A fitted model's guesses.

We ran ML-r2SCAN+rVV10 with HSE06 band edges on the Pm-3m KTaO3(110)/Pbcn CaB2O4(101) heterojunction and found that its barrier height for holes going from KTaO3 to CaB2O4 is 0.35 eV.

We ran ML-r2SCAN+rVV10 with HSE06 band edges on the R-3m BaGeF6(10-10)/R-3c Al2O3(01-12) heterojunction, coincidence cell 2 and found that its barrier height for holes going from BaGeF6 to Al2O3 is -2.97 eV.

We ran ML-r2SCAN+rVV10 with HSE06 band edges on the P6_3/mmc MoSe2(0001)/F-43m GaSb(110) heterojunction and found that its barrier height for holes going from MoSe2 to GaSb is -0.70 eV.

We ran ML-r2SCAN+rVV10 with HSE06 band edges on the I4/mmm Sr2TiO4(110)/Cmc2_1 Al4CO4(110) heterojunction and found that its barrier height for holes going from Sr2TiO4 to Al4CO4 is -0.54 eV.